Surrogate-model predictions

Calculations on the F_S–O_S center in tungstenite (tungsten disulphide) [P63/mmc, no. 194] with estimated DFT-HSE06 yield a pairing energy (F_S^{+1} + O_S^{0} → (F_S-O_S)^{+1}, positive means attraction) of 0.32 eV.